Values estimated by a neural network for real and hypothetical materials

At the ML-r²SCAN+rVV10 level, copper gallium sulfide (110) with a tetrairon nitride (100) overlayer (remark: this method failed a lab check) shows an interfacial work of separation of 2.19 J m-2.
At the ML-r²SCAN+rVV10 level, Pm-3m Pd3Sn(100) on Fm-3m K2Te(111) (remark: this method failed a lab check) shows an interfacial work of separation of 0.90 J m-2.
According to ML-r²SCAN+rVV10, calcium hexafluoroplatinate (11$\bar{2}$0) with a SrTiN$_2$ (001) overlayer (remark: this method failed a lab check) has an interfacial work of separation of 1.52 J m-2.
At the ML-r²SCAN+rVV10 level, tantalum carbide (100) with a copper cadmium germanium selenide (001) overlayer (remark: this method failed a lab check) shows an interfacial work of separation of 0.96 J m-2.
At the ML-r²SCAN+rVV10 level, Sb$_2$TeSe$_2$ (0001) with a Ti$_3$O (10$\bar{1}$0) overlayer (remark: this method failed a lab check) shows an interfacial work of separation of 2.56 J m-2.
According to ML-r²SCAN+rVV10, Im-3m Fe(111) on R-3c ScBO3(10-14) (remark: this method failed a lab check) has an interfacial work of separation of 1.18 J m-2.
According to ML-r²SCAN+rVV10, magnesium silicon arsenide (110) with a gold(I) bromide (001) overlayer (remark: this method failed a lab check) has an interfacial work of separation of 0.22 J m-2.
At the ML-r²SCAN+rVV10 level, hexagonal copper aluminum oxide (11$\bar{2}$0) with a cubic zinc sulfide (110) overlayer (remark: this method failed a lab check) shows an interfacial work of separation of 0.73 J m-2.